crystal; space group; theory; remark; result
amorphous As23Ge38Se39; -; ML-r²SCAN+rVV10; a learned potential made the glass; volumetric mass density 4.7 g/cm3
(1 0 -2)-oriented BiCaO₃ surface; P2₁/c, #14; ML-r2SCAN meta-GGA; -; valence band maximum below the vacuum level 4.6 eV
a-Ga-Zn-In-O (cation ratio Ga:Zn:In = 52:27:21); -; ML-r²SCAN+rVV10; a learned potential made the glass; volumetric mass density 5.7 g/cm3
(1 0 0)-oriented PdSe₂O₅ surface; C2/c, #15; ML-r²SCAN+rVV10; -; surface formation energy 0.3 J/m²